# Values estimated by a neural network for known or invented materials

| formula | space group | system | functional | remark | result |
|---|---|---|---|---|---|
| Tl2Bi2(SeO3)3F2 | Cm | Cl on O's site | ML-HSE | further charges may be stable | acceptor level (0/-) above E<sub>v</sub> 2.51 eV |
| Zr6NiAl2 | P-62m | (10-10) surface | ML-r²SCAN | - | specific surface energy 1.87 J m-2 |